Values estimated by a neural network for materials that may not exist

crystal & space group & functional & density-of-states mass of conduction electrons [m₀] \\
\hline
NaInP & P2_1/m & ML-r2SCAN & 0.249 \\